ML estimates (not calculations).

Compound & Space group & Method & Remark & Result \\
\hline
copper nickel aluminum sulfide Cu$_{2}$NiAlS$_{4}$ & C2 & ML-r2SCAN & - & predicted E$_{gap}$ 0.0 eV \\
melt-quenched amorphous hafnium tantalum tungsten oxide (Hf$_{0.66}$Ta$_{0.23}$W$_{0.11}$O$_{2.225}$) & - & ML-r2SCAN+rVV10 & a learned potential made the glass & ΔE$_{form}$ -3.3 eV atom⁻¹ \\